Estimates, from a fitted model

# ML-estimated static dielectric constant ε_s; ML-estimated mean atomic volume [Å³ per atom]; ML-estimated modulus of elasticity [gigapascals]; ML-estimated formation enthalpy [eV/at.]
Ca2SiS4, 8.3 24.0 56 -1.8
Ba1 Ca1 O8 S2, 9.4 13.41 65 -2.5
C0.97N0.03, 6.1 8.40 310 0.03
Zn2CeIrO6, 18.1 11.80 130 -2.0
Nb1 O6 Sm1 Zr1, 28.4 12.84 180 -3.5
tetragonal Bi0.49O4VY0.51 (I41/amd), 22.6 13.77 110 -2.6
Nd1 O6 Sb1 Sr2, 17.1 14.63 160 -3.0
Dy1 S4 V1, 12.4 21.7 60 -1.4
Br1 Zn1, 7.5 27.4 25 -1.0
Nb1 Nd1 O6 Sr2, 30.7 14.60 160 -3.3
monoclinic Fe1 La2 O6 Sn1 (P21/c), 19.4 13.11 150 -2.8
Ge1 P4 Rb2 S13, 7.6 25.7 22 -0.60
Ti0.05Hf0.95O2, 20.8 11.40 260 -3.8
HoMgSe3, 14.5 24.8 66 -1.7
arsenic(V) chloride (AsCl5), 4.60 28.9 12 -0.59
Ba2 Ho1 Nb1 O6, 39.4 14.98 210 -3.4
Ba2Mg0.93Zn0.07WO6, 18.5 13.32 200 -3.0
Ce2Si4.13Al0.5O1.87N3.5, 14.4 14.62 200 -1.8
Y0.77VBi0.23O4, 17.3 13.52 120 -2.9
Zn6Hg6Te5O24, 11.1 14.56 61 -1.2
osmium(IV) fluoride (OsF4), 5.8 13.26 43 -1.7
As1 Br1 O4 Sr1, 8.8 16.67 70 -2.0
Co2 H3 I1 O3, 6.9 12.57 47 -1.0
Cl6 Mo1, 6.2 25.9 17 -0.9